Estimated by a model fitted to DFT

ML-r²SCAN+rVV10 gives Ba3SnO(100) (Pm-3m) with an ErAs(100) (Fm-3m) overlayer a work of separation of 1.1 J/m².
ML-r²SCAN+rVV10 gives Pt(100) (Fm-3m) with a NbN(100) (Fm-3m) overlayer a work of separation of 3.8 J/m².
ML-r²SCAN+rVV10 predicts that CdSe(10-10) (P6_3mc) with a B(10-11) (R-3m) overlayer has a work of separation of 1.9 J/m².
ML-r²SCAN+rVV10 predicts that R-3 Mo3Te4(11-20) on P63/mmc Zr(0001) has a work of separation of 2.2 J/m².
ML-r²SCAN+rVV10 predicts that Rb2HgO2(110) (I4/mmm) with an AgAlTe2(110) (I-42d) overlayer has a work of separation of 0.3 J/m².
ML-r²SCAN+rVV10 gives SrGeTeO6(0001) (P312) with a SrMg(111) (Pm-3m) overlayer (remark: this method failed a lab check: work of separation) a work of separation of 1.5 J/m².
ML-r²SCAN+rVV10 gives Ru(0001) (P6_3/mmc) with a Ti(10-10) (P6_3/mmc) overlayer a work of separation of 5.5 J/m².
ML-r²SCAN+rVV10 gives C2/m CuAl(10-1) on Pm-3m KMgF3(100) (remark: this method failed a lab check: work of separation) a work of separation of 0.6 J/m².
ML-r²SCAN+rVV10 gives InN(11-20) (P6_3mc) with a Pt2Si(112) (I4/mmm) overlayer (remark: this method failed a lab check: work of separation) a work of separation of 2.1 J/m².
ML-r²SCAN+rVV10 predicts that P6/mmm YGa2(10-11) on I41/amd Sn(100) has a work of separation of 1.4 J/m².
ML-r²SCAN+rVV10 gives AlAs(110) (F-43m) with a RbHoO2(10-11) (R-3m) overlayer a work of separation of 1 J/m².
ML-r²SCAN+rVV10 predicts that RbBr(110) (Fm-3m) with a ZnSiAs2(110) (I-42d) overlayer has a work of separation of 0.3 J/m².
ML-r²SCAN+rVV10 gives I4/mmm In(101) on I4/mmm Rb2HgO2(001) (remark: this method failed a lab check: work of separation) a work of separation of 0.3 J/m².
ML-r²SCAN+rVV10 gives P4/mmm TaRu(101) on Pm-3n V3Si(100) a work of separation of 4.7 J/m².
ML-r²SCAN+rVV10 predicts that BN(0001) (P6_3/mmc) with a MgH2(100) (P4_2/mnm) overlayer has a work of separation of 0.2 J/m².
ML-r²SCAN+rVV10 gives Y4C5(010) (Pbam) with a Pd20Te7(11-20) (R-3) overlayer a work of separation of 3 J/m².